{"formula": "Pr₂Au₅Zn₅", "sg": "Ima2", "xc": "ML-r²SCAN+rVV10", "shear modulus [GPa]": 32.3}
{"formula": "TaPt₃ deposited on InAlAs₂(001)", "xc": "ML-r²SCAN with HSE06 band edges", "remark": "this method failed a lab check", "electron barrier [eV]": 0.64}
{"formula": "interface between W(110) and TiO2-terminated SrTiO₃(001)", "xc": "ML-r²SCAN+rVV10", "remark": "this method failed a lab check", "work of separation [J/m²]": 2.30}
{"formula": "NaTaO₃/Ba₀.₅Pb₀.₅Sn₀.₂₅Ti₀.₇₅O₃ heterostructure on PrScO₃(001)", "xc": "an ML model of a dielectric-dependent hybrid + SOC", "remark": "this method failed a lab check", "electron barrier from the first layer into the second [eV]": -0.53}
{"formula": "SrV2O6", "sg": "C2/m", "case": "interstitial H", "xc": "ML-HSE06", "remark": "further charges may be stable", "transition level above valence band (+1/0) [eV]": 2.41}
{"formula": "non-crystalline arsenic-antimony-tellurium-sulfur (4 at.% As, 20 at.% Sb, 19 at.% Te and 57 at.% S)", "xc": "ML-r²SCAN+rVV10", "remark": "a learned potential made the glass", "density [g/cm³]": 4.06}
{"formula": "Ba₁₆YZr₇O₃₂", "sg": "P4/mmm", "case": "(1 1 0) slab", "xc": "ML-r²SCAN", "work function [eV]": 4.14}
{"formula": "Fd-3m HfMo2(111) on R3m InSe(0001)", "xc": "ML-r²SCAN+rVV10 with HSE06 band edges", "remark": "this method failed a lab check", "electron barrier [eV]": 0.74}